Machine-learning estimates, not calculations

Crystal; Space group; Case; Method; Remark; Result
monoclinic hafnia; P2₁/c; complex of Se on the O site and Sr on the Hf site (Se_O–Sr_Hf); surrogate HSE06 hybrid DFT; shallow levels aren't counted; (+2/+4) defect level above the top of the valence band 1.28 eV
4H-silicon carbide; -; complex of Ni on the C site and vanadium on the Si site; ML-HSE06 hybrid DFT; shallow levels aren't counted; (+1/+2) defect level above the top of the valence band 0.34 eV
rutile germania; P4₂/mnm; complex of Al on the Ge site and C in an interstitial position (Al_Ge–Cᵢ); ML-predicted HSE06 hybrid DFT; shallow levels aren't counted; (+1/+3) defect level above the top of the valence band 1.9 eV
corundum (aluminum oxide); -; complex of Fe on the Al site and Li on the Al site (Fe_Al–Li_Al); ML-HSE06 hybrid DFT; shallow levels aren't counted; (-1/0) defect level above the top of the valence band 1.5 eV
wurtzite aluminum nitride; -; complex of Sn on the Al site and Mn in an interstitial position (Sn_Al–Mnᵢ); ML-predicted HSE06 hybrid DFT; shallow levels aren't counted; (+3/+4) defect level above the top of the valence band 0.15 eV
diamond cubic Si; Fd-3m; interstitial Na next to interstitial vanadium (V, which isn't a vacancy); ML-HSE06 hybrid DFT; shallow levels aren't counted; (0/+1) defect level above the top of the valence band 0.92 eV
wurtzite GaN; P63mc; F on N's site next to La on Ga's site; surrogate HSE06 hybrid DFT; shallow levels aren't counted; (0/+2) defect level above the top of the valence band 2.5 eV
α-quartz SiO2; P3221; Li on Si's site next to Mg on Si's site; estimated HSE06 hybrid DFT; shallow levels aren't counted; (-5/-4) defect level above the top of the valence band 5.62 eV
β-Ga2O3; C2/m; Nb on Ga's site next to P on Ga's site; ML-predicted HSE06 hybrid DFT; shallow levels aren't counted; (+1/+2) defect level above the top of the valence band 3.51 eV